Surrogate-model predictions

bcc V(110) on a monoclinic TaSe3(001) substrate | ML-estimated r2SCAN+rVV10 | work of separation: 3.01 J/m²
P-3m1 SrZn2P2(0001) on P-3m1 La2O3(0001) | ML-estimated r2SCAN+rVV10 | work of separation: 1.51 J/m²
L10 NbIr(110) on a cubic YIr2(110) substrate | ML-estimated r2SCAN+rVV10 | work of separation: 4.73 J/m²
cubic TiC(100) on a tetragonal NiF2(110) substrate | ML-estimated r2SCAN+rVV10 (remark: this method failed a lab check: work of separation) | work of separation: 1.18 J/m²
hexagonal FeSn(0001) on a cubic MgSe(100) substrate | ML-estimated r2SCAN+rVV10 (remark: this method failed a lab check: work of separation) | work of separation: 0.95 J/m²
rhombohedral LiPb(10-11) on a body-centered tetragonal In(101) substrate | ML-estimated r2SCAN+rVV10 | work of separation: 0.98 J/m²
tetragonal CuGaS2(110) on a tetragonal Cu2HgGeS4(110) substrate | ML-estimated r2SCAN+rVV10 | work of separation: 0.97 J/m²
β′-NbRu(101) on a tetragonal CuBSe2(101) substrate | ML-estimated r2SCAN+rVV10 (remark: this method failed a lab check: work of separation) | work of separation: 2.58 J/m²
P-6m2 NbN(10-10) on Pm-3n Nb3Au(110) | ML-estimated r2SCAN+rVV10 | work of separation: 4.31 J/m²
CsCl-type TbZn(111) on a hexagonal AuSn(0001) substrate | ML-estimated r2SCAN+rVV10 | work of separation: 3.11 J/m²
β-W(100) on an orthorhombic SrSi6N8(010) substrate | ML-estimated r2SCAN+rVV10 (remark: this method failed a lab check: work of separation) | work of separation: 3.46 J/m²
Fm-3m HfC(100) on P41212 TeO2(101) | ML-estimated r2SCAN+rVV10 (remark: this method failed a lab check: work of separation) | work of separation: 1.58 J/m²